Estimated by a model fitted to DFT

{"formula": "monoclinic HfO2", "case": "Ni_i defect in the first coordination shell of Ta on the Hf sublattice", "xc": "estimated HSE06", "complex binding energy, Ta_Hf(-1) + Ni_i(-1) → Ta_Hf–Ni_i(-2) [eV]": 0.43}